Estimated by a model fitted to DFT

When an interstitial N atom and one Ti atom in place of a host Cd atom on neighbouring sites in zinc-blende CdTe is calculated with ML-predicted HSE06 (remark: shallow levels aren't counted), the transition level for +1/0 relative to the VBM is 1.22 eV. When a single Li interstitial as a nearest neighbour of N substituting for O in rutile TiO2 is calculated with ML-estimated HSE06 (remark: shallow levels aren't counted), the E(+6/0) − E_VBM is 1.54 eV. When a nearest-neighbor pair of an O vacancy and substitutional Sc on the Si sublattice in quartz (SiO2) in P3221 is calculated with ML-predicted HSE06 (remark: shallow levels aren't counted), the +1/-1 thermodynamic level (from VBM) is 4.2 eV. When a nearest-neighbor pair of a Mn atom at an interstitial site and Cl replacing an O atom in rock-salt MgO is calculated with ML-predicted HSE06 (remark: shallow levels aren't counted), the (+1/0) level measured from the valence band maximum is 5.52 eV.